According to ML-r2SCAN meta-GGA, amorphous Ti58Al23W14Ta5 (remark: a learned potential made the glass) has a volumetric mass density of 6.8 g cm⁻³. At the ML-r²SCAN+rVV10 level, amorphous Al61Hf29La10 oxide (remark: a learned potential made the glass) shows a volumetric mass density of 5.7 g cm⁻³.